Q: What does ML-r²SCAN give for Sc₅RuCu₄ (space group No. 123)?
A: The modulus of rigidity (G) is 47 GPa.

Q: What does ML-r2SCAN+rVV10 give for NpS2I2 (space group C2/m)?
A: The modulus of rigidity (G) is 8 GPa.

Q: What does ML-r2SCAN+rVV10 give for NaAcSe2 (space group P4/m)?
A: The modulus of rigidity (G) is 21 GPa.

Task: estimate the ML-r²SCAN result for Ni₂₇GaP₂₆ (space group No. 221).
Answer: modulus of rigidity (G) 42 GPa

Task: estimate the ML-r2SCAN+rVV10 result for KInS₂ (space group No. 166).
Answer: modulus of rigidity (G) 29 GPa

Q: What does ML-r²SCAN give for Rb₂Ga₆Se₉S₃ (space group No. 9)?
A: The modulus of rigidity (G) is 11 GPa.

Q: What does ML-GGA-PBEsol give for ZrMn₃C₄ (space group No. 166)?
A: The modulus of rigidity (G) is 156 GPa.

Q: What does ML-r²SCAN give for TiRhIrIn (space group No. 119)?
A: The modulus of rigidity (G) is 93 GPa.

Q: What does ML-r²SCAN give for Rh₄PtZn₂Sn (space group No. 123)?
A: The modulus of rigidity (G) is 77 GPa.

Q: What does ML-r²SCAN give for OsAg₆Pt₂ (space group No. 160)?
A: The modulus of rigidity (G) is 47 GPa.

Q: What does ML-r2SCAN+rVV10 give for La2N2HCl (space group Pmma)?
A: The modulus of rigidity (G) is 27 GPa.

Task: estimate the ML-r²SCAN result for TiMo₂N₃ (space group No. 65).
Answer: modulus of rigidity (G) 175 GPa